# Machine-learning estimates (not simulated directly)

When Ru3S8 [R3m] is calculated with ML-DFT (r2SCAN), the electrical resistivity at 300 K is 131 micro-ohm cm. When TiMn4Nb12V [P-3m1] is calculated with ML-DFT (r2SCAN), the electrical resistivity at 300 K is 52 micro-ohm cm.